Neural-network predictions for possibly hypothetical materials (not first-principles results):

With ML-DFT-HSE06, we obtain for Al2GeRh2S7Te in I41md a predicted bandgap of 1.81 eV.

Calculations on Au6Co3Ge2La6Sn4 in P-6m2 with ML-DFT-r2SCAN yield a plasma energy of 2.00 eV.

Calculations on GaSi3Th2Y2 in P63/mmc with ML-DFT-r2SCAN yield an elastic shear modulus of 55 GPa.

Calculations on N5Si3Y in P212121 with ML-DFT-r2SCAN (remark: without LO-TO splitting) yield a highest Γ-point phonon frequency of 1163 1/cm.

With ML-DFT-r2SCAN, we obtain for the BaGa2Rh3(11-21) surface in P6/mmm a γ_surf of 1.29 J m⁻².

Calculations on Au2Ca4Pd in R-3m with ML-DFT-r2SCAN yield an E_form of -0.69 eV/atom.

Calculations on the NaSb2V(100) surface in P4/nmm with ML-r²SCAN+rVV10 yield an electron work function of 3.93 eV.

Calculations on Mg incorporated on the Lu sublattice in Lu2O6W in P212121 with ML-r²SCAN with HSE06 band edges (remark: further charges may be stable) yield a trap level Et − Ev (0/-) of 1.26 eV.